Q: What does ML-r²SCAN+rVV10 and r²SCAN give for triclinic BaAg₂SnSeS₃ (P1, No. 1)?
A: The frequency of the strongest IR mode is 326 cm-1.

Q: What does ML-r²SCAN and HSE06 give for triclinic PtNiF₆ (P-1, No. 2)?
A: The frequency of the strongest IR mode is 571 cm-1.

Task: estimate the ML-r²SCAN result for tetragonal Na₂La₂Ti₃O₁₀ (I4/mmm, No. 139).
Answer: frequency of the strongest IR mode 122 cm-1

Task: estimate the ML-r²SCAN+rVV10 and r²SCAN result for MgCdTe2 (Pna21).
Answer: frequency of the strongest IR mode 241 cm-1

Task: estimate the ML-r²SCAN+rVV10 and r²SCAN result for Bi3ScS6 (P21/m).
Answer: frequency of the strongest IR mode 132 cm-1

Task: estimate the ML-r²SCAN+U and HSE06 result for orthorhombic CuUO₄ (Imma, No. 74).
Answer: frequency of the strongest IR mode 538 cm-1

Task: estimate the ML-r²SCAN and HSE06 result for triclinic Gd₂Sn₂GeWO₁₂ (P-1, No. 2).
Answer: frequency of the strongest IR mode 527 cm-1

Q: What does ML-r²SCAN give for trigonal GaF₃ (P-3c1, No. 165)?
A: The frequency of the strongest IR mode is 530 cm-1.

Task: estimate the ML-r²SCAN result for triclinic Na₂LuCuSiHgSe₆ (P-1, No. 2).
Answer: frequency of the strongest IR mode 399 cm-1

Task: estimate the ML-r²SCAN result for tetragonal KMg₂GaS₄ (I-42m, No. 121).
Answer: frequency of the strongest IR mode 327 cm-1

Task: estimate the ML-r²SCAN result for Au2SiTe3 (Cmc21).
Answer: frequency of the strongest IR mode 337 cm-1

Q: What does ML-r²SCAN+rVV10 and r²SCAN give for tetragonal BaSrCa₂Sb₂O (I4mm, No. 107)?
A: The frequency of the strongest IR mode is 257 cm-1.

Q: What does ML-r²SCAN give for monoclinic Nd₂Mo₃O₁₂ (P2/m, No. 10)?
A: The frequency of the strongest IR mode is 778 cm-1.

Q: What does ML-r²SCAN give for monoclinic V₂O₅ (C2, No. 5)?
A: The frequency of the strongest IR mode is 665 cm-1.

Task: estimate the ML-r²SCAN+U and HSE06 result for Zn2MnSiO6 (P21).
Answer: frequency of the strongest IR mode 772 cm-1

Task: estimate the ML-r²SCAN result for orthorhombic Ca₄Nd₆Cd₄O₁₇ (Cmmm, No. 65).
Answer: frequency of the strongest IR mode 237 cm-1

Q: What does ML-r²SCAN give for Rb2HfZrB2S8 (Imma)?
A: The frequency of the strongest IR mode is 698 cm-1.

Task: estimate the ML-r²SCAN result for orthorhombic Sr₃WO₅Br₂ (Cmcm, No. 63).
Answer: frequency of the strongest IR mode 675 cm-1

Q: What does ML-r²SCAN give for monoclinic LaGaOSe₂ (C2/m, No. 12)?
A: The frequency of the strongest IR mode is 402 cm-1.

Q: What does ML-r²SCAN give for Tl3Pb2UTe6 (C2/m)?
A: The frequency of the strongest IR mode is 82 cm-1.

Task: estimate the ML-r²SCAN result for rhombohedral Ca₃TeO₆ (R3, No. 146).
Answer: frequency of the strongest IR mode 467 cm-1

Task: estimate the ML-r²SCAN+rVV10 and r²SCAN result for cubic Au₃VTe₄ (P-43m, No. 215).
Answer: frequency of the strongest IR mode 220 cm-1

Q: What does ML-r²SCAN give for hexagonal Ag₂SnF₆ (P6₃mc, No. 186)?
A: The frequency of the strongest IR mode is 511 cm-1.

Task: estimate the ML-r²SCAN+rVV10 and r²SCAN result for triclinic Te₂S (P1, No. 1).
Answer: frequency of the strongest IR mode 139 cm-1